Machine-learning estimates, not calculations

crystal, method, remark, W_sep [J/m²]
Sr4P2O(001) (I4/mmm) with a HfO2(110) (Fm-3m) overlayer, ML-estimated r²SCAN+rVV10, -, 0.85
SrS(100) (Fm-3m) with a MgH2(101) (P42/mnm) overlayer, ML-estimated r²SCAN+rVV10, -, 0.68
GaSb(100) (F-43m) with a Ta2C(10-10) (P-3m1) overlayer, ML-estimated r²SCAN+rVV10, this method failed a lab check: work of separation, 3.37
Pd3Te2(010) (Cmcm) with a Mn3Ga(001) (I4/mmm) overlayer, ML-estimated r²SCAN+rVV10, -, 3.13
Mo(110) bonded to Ti-terminated Ti3SiC2(0001) (312 MAX structure), ML-estimated r²SCAN+rVV10, "this method has passed no lab check, and failed one on pairs that react", 4.9
V8N(100) (P42/mnm) with a ZrRh3(100) (Pm-3m) overlayer, ML-estimated r²SCAN+rVV10, -, 5.86
ZrS2(0001) (P-3m1) with a GdNbO4(110) (C2/c) overlayer, ML-estimated r²SCAN+rVV10, -, 0.45
HfS2(0001) (P-3m1) with a Mg3Nb6O11(10-10) (P-3m1) overlayer, ML-estimated r²SCAN+rVV10, -, 1.07
La(111) on CaWO4(001) (scheelite structure), ML-estimated r²SCAN+rVV10, this method failed a lab check: a work of adhesion's change between two substrates, 1.16
RbTmS2(0001) (R-3m) with an YGe3(001) (Cmcm) overlayer, ML-estimated r²SCAN+rVV10, this method failed a lab check: work of separation, 0.29
F-43m SiGe(110) on Amm2 BaTiO3(010), ML-estimated r²SCAN+rVV10, -, 1.72
FePt(101) (P4/mmm) with a LaPt2(100) (Fd-3m) overlayer, ML-estimated r²SCAN+rVV10, -, 2.92
Cu3Au(111) bonded to TaN-terminated Ta2N(11−21) (ε-Fe2N structure), ML-estimated r²SCAN+rVV10, "this method has passed no lab check, and failed one on pairs that react", 3.21
RuAs2(101) (Pnnm) with a ZrTe3(001) (P21/m) overlayer, ML-estimated r²SCAN+rVV10, this method failed a lab check: work of separation, 1.14
Tl2PtCl6(110) (Fm-3m) with a NbP(001) (I41md) overlayer, ML-estimated r²SCAN+rVV10, this method failed a lab check: work of separation, 2.32
LaCu2(10-11) (P6/mmm) with a NiAl(110) (Pm-3m) overlayer, ML-estimated r²SCAN+rVV10, -, 2.54
Mo2N(101) (I41/amd) with a ThNi2(10-10) (P6/mmm) overlayer, ML-estimated r²SCAN+rVV10, -, 5.26
TiSi(110) (Pnma) with a TaSi2(10-11) (P6422) overlayer, ML-estimated r²SCAN+rVV10, -, 3.32
Ta4AlC3(0001) (P63/mmc) with a PtSn2(111) (Fm-3m) overlayer, ML-estimated r²SCAN+rVV10, -, 2.62
FeRh(100) (Pm-3m) with a TiB2(10-12) (P6/mmm) overlayer, ML-estimated r²SCAN+rVV10, -, 5.81
Ca3V2O8(201) (C2/m) with a Zr2Ni(101) (I4/mcm) overlayer, ML-estimated r²SCAN+rVV10, this method failed a lab check: work of separation, 2.11
P42/mnm TaO2(100) on P4/mbm KAlF4(102), ML-estimated r²SCAN+rVV10, this method failed a lab check: work of separation, 0.66
ZrSi2(001) (Cmcm) with a NdGa2(10-12) (P6/mmm) overlayer, ML-estimated r²SCAN+rVV10, -, 2.1
ZrPtGe(100) (Pnma) with a Cu(100) (Fm-3m) overlayer, ML-estimated r²SCAN+rVV10, -, 3.36